Estimated by a model fitted to DFT

cubic Nb₃Ge(111) on cubic LaMg₂(111) by surrogate r2SCAN+rVV10 → work of separation W_sep 2.45 J m-2
orthorhombic RbO(011) on orthorhombic FeSe₂(001) by surrogate r2SCAN+rVV10 → work of separation W_sep 0.49 J m-2
rhombohedral NaHF₂(112̄0) on rhombohedral Bi₂Te₃(0001) by surrogate r2SCAN+rVV10 → work of separation W_sep 0.22 J m-2
Fm-3m PbSe(110) on P-3m1 SnS2(0001) by surrogate r2SCAN+rVV10 → work of separation W_sep 0.31 J m-2